- CsGeClF2 (P21/m): ML-r²SCAN+rVV10 G-modulus 8.0 GPa
- HfSiO₄ with a crystalline MoZrN₂ metal gate: ML-r2SCAN meta-GGA (remark: a learned potential made the glass) work of separation W_sep without relaxation 1.61 J/m^2